Estimates for ideal, clean interfaces

When CuBS2(101) [I-42d] covered by gold(110) [Fm-3m] is calculated with surrogate r2SCAN+rVV10 (remark: this method failed a lab check: work of separation), the work of separation is 1.5 J/m².
When Fd-3m ZnGa2O4(110) on Cmc21 BaZnF4(010) is calculated with surrogate r2SCAN+rVV10, the work of separation is 0.8 J/m².